Machine-learning estimates, not calculations

film of B32 LiGa(110) on hexagonal Tm(0001) by surrogate r²SCAN+rVV10 -> work of separation 2.2 J/m²
film of cubic TiN(100) on α-B6O(10-11) by surrogate r²SCAN+rVV10 (remark: this method failed a lab check: work of separation) -> work of separation 2.2 J/m²
film of tetragonal Nb3Si2(100) on tetragonal Ti5Te4(110) by surrogate r²SCAN+rVV10 -> work of separation 1.8 J/m²
film of MgCu2-type ZrW2(100) on tetragonal TiH2(101) by surrogate r²SCAN+rVV10 -> work of separation 3.2 J/m²
Fm-3m Co2MnAl(110) on Ia-3 La2O3(110) by surrogate r²SCAN+rVV10 (remark: this method failed a lab check: work of separation) -> work of separation 1.7 J/m²
film of tetragonal HfH2(112) on tetragonal ZnCN2(110) by surrogate r²SCAN+rVV10 (remark: this method failed a lab check: work of separation) -> work of separation 1.3 J/m²
film of hexagonal Zr(10-10) on α-Ga(111) by surrogate r²SCAN+rVV10 -> work of separation 3.3 J/m²
film of zinc-blende BN(110) on orthorhombic Sn2S3(001) by surrogate r²SCAN+rVV10 -> work of separation 0.4 J/m²